Estimated by a model fitted to DFT

Q: What does estimated r2SCAN give for interstitial Pd atoms in the 0 charge state in HfO2 (monoclinic)?
A: The hopping barrier for long-range diffusion is 2.24 eV.

Task: estimate the surrogate HSE06 result for the nearest-neighbour configuration of C on the Si sublattice and the Mn interstitial in diamond cubic Si in Fd-3m.
Answer: pair binding energy (C_Si(0) + Mn_i(+2) → C_Si–Mn_i(+2)) -0.09 eV

Q: What does ML-predicted HSE06 give for N substituting for S adjacent to substitutional Be on the Zn site in zinc-blende ZnS (remark: shallow levels aren't counted)?
A: The location of ε(+1/0) above the valence band edge is 0.09 eV.

Q: What does surrogate HSE06 give for diffusing S interstitials in charge state 0 in zinc-blende AlAs?
A: The energy barrier for diffusion (excluding formation) is 1.19 eV.

Q: What does ML-HSE06 give for a complex of manganese on the tungsten site and a chlorine atom at an interstitial site in bulk 2H-WS2?
A: The equilibrium binding energy at the valence band's top is 0.2 eV.

Q: What does ML-HSE06 give for the Ca_F-W_Ca complex in cubic CaF2 (remark: shallow levels aren't counted)?
A: The location of ε(+6/+5) above the valence band edge is 1.48 eV.

Task: estimate the ML-estimated HSE06 result for interstitial Be next to a Cr_i interstitial in zinc-blende InP in F-43m (remark: shallow levels aren't counted).
Answer: +3/+2 thermodynamic level (from VBM) 0.19 eV

Task: estimate the ML-predicted HSE06 result for Ti on Si's site next to Zn on Si's site in HfSiO4 in I41/amd (remark: shallow levels aren't counted).
Answer: transition level below conduction band (-1/-2) 5.52 eV

Q: What does ML-HSE06 give for a nearest-neighbor pair of a Ni atom at an interstitial site and a Li_Al substitution in α-Al2O3 in R-3c?
A: The pair binding energy (Li_Al(-2) + Ni_i(+2) → Li_Al–Ni_i(0)) is 2.67 eV.

Q: What does estimated HSE06 give for C substituting for O paired with a C_Y substitution in C-type Y2O3 (remark: shallow levels aren't counted)?
A: The E(+7/+5) − E_VBM is 1.46 eV.

Task: estimate the ML-predicted HSE06 result for Al on Ge's site next to Br on Ge's site in germanium.
Answer: binding energy when E_F lies at the conduction band's bottom 0.91 eV

Task: estimate the ML-predicted r2SCAN result for the As_O-V_O pair, q = +1 in BeO (wurtzite).
Answer: migration barrier 3.67 eV

Task: estimate the ML-HSE06 result for a nearest-neighbor pair of a Nb_Ga substitution and a Ca_Ga substitution in wurtzite GaN.
Answer: fixed-charge binding energy (q = 0) 0.72 eV

Q: What does ML-HSE06 give for Ti occupying one La site directly beside Lu on the La sublattice in hexagonal La2O3 (remark: shallow levels aren't counted)?
A: The +1/0 level, VBM-referenced is 3.91 eV.

Q: What does ML-estimated HSE06 give for the Te-on-O substitution directly beside an extra H atom between lattice sites in bixbyite In2O3 in Ia-3?
A: The complex binding energy, Te_O(0) + H_i(+1) → Te_O–H_i(+1) is 0.24 eV.

Task: estimate the surrogate HSE06 result for B at a site normally held by C as a nearest neighbour of one Fe atom in an interstitial position in C in Fd-3m.
Answer: complex binding energy, B_C(-1) + Fe_i(0) → B_C–Fe_i(-1) 0.36 eV

Task: estimate the ML-predicted HSE06 result for a complex of a Ge_Zr substitution and substitutional I on the O sublattice in monoclinic ZrO2 (remark: shallow levels aren't counted).
Answer: thermodynamic charge transition level (+3/+1) from the valence band 0.72 eV

Task: estimate the ML-estimated HSE06 result for the nearest-neighbour configuration of one S atom in place of a host As atom and an interstitial N atom in zinc-blende GaAs.
Answer: energy gain upon S_As(+1) + N_i(-1) → S_As–N_i(0) 0.88 eV

Task: estimate the estimated HSE06 result for a complex of substitutional As on the N site and the Ni_i defect at nearest-neighbour separation in w-AlN (remark: shallow levels aren't counted).
Answer: thermodynamic 0/-1 level above the valence band 5.4 eV

Task: estimate the ML-predicted HSE06 result for a single Li interstitial with the Na interstitial as its nearest neighbour in β-Si3N4.
Answer: defect-pair binding energy for Li_i(+1) + Na_i(+1) → Li_i–Na_i(+2) -0.47 eV

Q: What does surrogate HSE06 give for the first-neighbour pair formed by the Be_i defect and As substituting for Se in zinc-blende ZnSe in F-43m?
A: The binding energy (positive if they attract) (As_Se(-1) + Be_i(+2) → As_Se–Be_i(+1)) is 1.35 eV.

Task: estimate the ML-predicted HSE06 result for P on the O sublattice with Ga on the Si sublattice as its nearest neighbour in α-quartz SiO2.
Answer: neutral-state association energy 3.59 eV

Q: What does ML-predicted HSE06 give for the S_Ge-V_Si complex in zinc-blende SiGe (an ordered alloy)?
A: The neutral binding energy is 2.96 eV.

Task: estimate the surrogate HSE06 result for the Ge_In-I_O complex in crystalline InGaZnO4, with Ga and Zn ordered in rows (remark: shallow levels aren't counted).
Answer: ε(+3/+2) measured down from the conduction band edge 2.92 eV

Task: estimate the ML-predicted HSE06 result for C migration by the interstitial mechanism in Si2N2O in Cmc21 (orthorhombic, charge 0).
Answer: migration barrier 1.66 eV

Q: What does estimated HSE06 give for La on Ga's site next to S on As's site in CuAu-type InGaAs2 (an ordered alloy)?
A: The binding energy of the complex formed via La_Ga(0) + S_As(+1) → La_Ga–S_As(+1) is 0.32 eV.

Task: estimate the estimated HSE06 result for Y on the Sn sublattice paired with one Fe atom in an interstitial position at nearest-neighbour distance in rutile SnO2 in P42/mnm.
Answer: pair binding energy for a Fermi level at the conduction band's bottom 0.71 eV

Task: estimate the ML-HSE06 result for a complex of an As_O substitution and magnesium at a gallium site in β-Ga2O3 (remark: shallow levels aren't counted).
Answer: +2/0 charge-state transition energy above the VBM 2.29 eV

Task: estimate the ML-estimated HSE06 result for a single Cl atom replacing Te immediately neighbouring a single B atom replacing Cd in zinc-blende CdTe in F-43m (remark: shallow levels aren't counted).
Answer: +2/0 level relative to the VBM 1.29 eV

Task: estimate the ML-predicted HSE06 result for Br migration by the interstitial mechanism in Y3Al5O12 in Ia-3d (garnet, charge +3).
Answer: activation energy for migration 1.5 eV

Q: What does ML-predicted HSE06 give for scandium at a silicon site paired with an oxygen atom at an interstitial site in 4H-SiC in P63mc?
A: The energy released by the reaction Sc_Si(0) + O_i(0) → Sc_Si–O_i(0) is 1.33 eV.

Q: What does surrogate HSE06 give for a nearest-neighbor pair of a Ni atom at an interstitial site and F replacing an O atom in rutile TiO2?
A: The binding energy associated with F_O(0) + Ni_i(0) → F_O–Ni_i(0) is 0.11 eV.